Machine-learning estimates for possibly hypothetical materials (not simulated directly).

ML-DFT (r2SCAN) run on HfZr2N4 (C2/m), (31-2) surface plane finished: ionization potential = 4.76 eV
ML-hybrid DFT (HSE06) run on NaSrLaPt3O9 (P2_1/c), (101) surface plane, from the bulk band edges finished: ionization potential = 5.60 eV
ML-DFT (r2SCAN) run on BaSnV2O8 (P-3) finished: Tr(κ_L)/3 of the isotopically pure material at 300 K (BTE, r2SCAN functional) = 1.33 W m⁻¹ K⁻¹
ML-r²SCAN with HSE06 band edges run on Li2GeO3 (Cmc2_1), F incorporated on the O sublattice, in the growth that favours it most (remark: further charges may be stable) finished: E_form (E_F at midgap) = 0.56 eV
ML-r²SCAN+rVV10 with HSE06 band edges run on R-3m CuInO2(01-12) on Fm-3m SrS(100) finished: valence band offset (CuInO2 relative to SrS) = 0.42 eV
ML-DFT (r2SCAN) run on K on O-terminated diamond(111) finished: interface energy E_int = -2.44 J m⁻²
ML-r²SCAN+rVV10 run on amorphous (ZrO2)0.864(Ta2O5)0.136 (remark: a learned potential made the glass) finished: E_form = -3.51 eV atom⁻¹
ML-hybrid DFT (HSE06) run on C3H2Ta2Se3 (P2_1/c) finished: estimated band-gap energy = 0.64 eV